These calculated values have been blurred a little, so none is exact.

In this work, the complex binding energy ((Al$_\text{Zn}$-V$_\text{S}$)$^{•••}$ from Al$_\text{Zn}^{•}$ + V$_\text{S}^{••}$, isolated defects minus complex) for an aluminum dopant on a zinc site complexed with a vacancy on the sulfur sublattice in cubic ZnS at the approximate DFT-r2SCAN level is about -1.42 eV.
For reference, the approximate DFT-HSE06 complex binding energy (Fermi level at the host's own trapped hole's level, isolated defects minus complex) for a gallium dopant on an indium site complexed with a germanium dopant on an indium site in bixbyite In$_{2}$O$_{3}$ (Ia$\bar{3}$) is -0.50 eV.
For the complex binding energy ((Mg$_\text{C}$-S$_\text{C}$)′′ from Mg$_\text{C}$′′ + S$_\text{C}^{×}$, isolated defects minus complex) of Mg on C's site next to S on C's site in C (Fd-3m), approximate DFT-r2SCAN yields 1.93 eV.
Here the complex binding energy ((B$_\text{Si}$-Cl$_\text{C}$)$^{••}$ from B$_\text{Si}$′ + Cl$_\text{C}^{•••}$, isolated defects minus complex) for a boron dopant on a silicon site complexed with a chlorine dopant on a carbon site in 4H-SiC is given by approximate DFT-HSE06 as about 3.03 eV.
As for a lithium dopant on an aluminum site complexed with a zinc dopant on an aluminum site in wurtzite AlN (P6$_{3}$mc), the complex binding energy (E$_{F}$ at the VBM, isolated defects minus complex) with approximate DFT-HSE06 comes out at 0.1 eV.
Question: For Si on Zr's site next to a vacancy of Zr in monoclinic ZrO2 (P21/c) (remark: Si_Zr–v_Zr(-4) may not be converged; v_Zr can rearrange into a lower defect), what is the complex binding energy (E$_{F}$ at midgap, isolated defects minus complex) in approximate DFT-HSE06? Answer: 2.50 eV.
This section concerns a carbon dopant on an oxygen site complexed with a carbon dopant on a silicon site in quartz (SiO$_{2}$) (P3$_{2}$21) (remark: C_O–C_Si(+4) may not be converged; the host may rearrange around C_O–C_Si(+4)), whose complex binding energy (E$_{F}$ at the VBM, isolated defects minus complex) in approximate DFT-HSE06 is 3.6 eV.
For a gallium antisite on the arsenic site complexed with a gallium antisite on the arsenic site in zinc-blende GaAs, the complex binding energy ((Ga$_\text{As}$-Ga$_\text{As}$)′′ from Ga$_\text{As}$′ + Ga$_\text{As}$′, isolated defects minus complex) expected from approximate DFT-r2SCAN is 0.28 eV.
Modelling Y on Zr's site next to Y on Zr's site in ZrSiO4 (I41/amd) with approximate DFT-HSE06, one finds that the complex binding energy ((Y$_\text{Zr}$-Y$_\text{Zr}$)′ from Y$_\text{Zr}$′ + Y$_\text{Zr}^{×}$, isolated defects minus complex) is about 0.23 eV.
Approximate DFT-HSE06 complex binding energy (E$_{F}$ at the CBM, isolated defects minus complex) for a zinc antisite on the gallium site complexed with a vacancy on the oxygen sublattice in monoclinic ZnGaInO$_{4}$ (P2/m, ordered alloy): about 0.2 eV.
With the approximate DFT-HSE06 functional, the complex binding energy (E$_{F}$ at the VBM, isolated defects minus complex) for an aluminum dopant on a silicon site complexed with an oxygen antisite on the nitrogen site in sinoite (Si$_{2}$N$_{2}$O) works out to 0.80 eV.
The complex binding energy (Fermi level at the host's own trapped hole's level, isolated defects minus complex) for a beryllium dopant on a gallium site complexed with an indium dopant on a gallium site in monoclinic Ga$_{2}$O$_{3}$, according to approximate DFT-HSE06, is -0.27 eV.
Applied to a calcium dopant on an aluminum site complexed with a lithium dopant on an aluminum site in wurtzite AlN, approximate DFT-HSE06 gives the complex binding energy ((Ca$_\text{Al}$-Li$_\text{Al}$)$^{×}$ from Ca$_\text{Al}^{×}$ + Li$_\text{Al}^{×}$, isolated defects minus complex) as 1.1 eV.
Going by approximate DFT-HSE06, the complex binding energy ((Hf$_\text{In}$-W$_\text{In}$)$^{•••}$ from Hf$_\text{In}^{•}$ + W$_\text{In}^{••}$, isolated defects minus complex) for Hf on In's site next to W on In's site in InGaZnO4 (P2/m, an ordered alloy) should be about -0.22 eV.
